{"formula": "Mn₃H₄BN₂Cl₃", "sg": "P-1, triclinic", "case": "V(H)", "xc": "ML-HSE06", "remark": "further charges may be stable", "transition level ε(0/−1) measured from the VBM [eV]": 2.08}
{"formula": "CuBSe2", "sg": "Pna21", "case": "H on Se's site", "xc": "ML-HSE06", "remark": "further charges may be stable", "transition level ε(0/−1) measured from the VBM [eV]": 0.40}
{"formula": "ordered LiGaSe₀.₅Te₁.₅", "sg": "C2, monoclinic", "case": "V(Se)", "xc": "ML-HSE06", "remark": "further charges may be stable", "transition level ε(0/−1) measured from the VBM [eV]": 1.87}
{"formula": "y-Y₂Si₂O₇", "case": "S(O)", "xc": "ML-HSE06", "remark": "further charges may be stable", "transition level ε(0/−1) measured from the VBM [eV]": 6.08}
{"formula": "Ba₃SnP₃", "sg": "P2₁/c, monoclinic", "case": "C(P)", "xc": "ML-r2SCAN+rVV10 with HSE06 band edges", "remark": "further charges may be stable", "transition level ε(0/−1) measured from the VBM [eV]": 0.34}
{"formula": "Co2TeO6", "sg": "P42/mnm", "case": "Co on Te's site", "xc": "ML-r2SCAN with HSE06 band edges", "remark": "further charges may be stable", "transition level ε(0/−1) measured from the VBM [eV]": 1.01}
{"formula": "Ca3VN3", "sg": "Cmcm", "case": "C on N's site", "xc": "ML-HSE06", "remark": "further charges may be stable", "transition level ε(0/−1) measured from the VBM [eV]": 0.82}
{"formula": "BiCuW₂O₈", "sg": "P-1, triclinic", "case": "Hᵢ", "xc": "ML-r2SCAN with HSE06 band edges", "remark": "further charges may be stable", "transition level ε(0/−1) measured from the VBM [eV]": 2.04}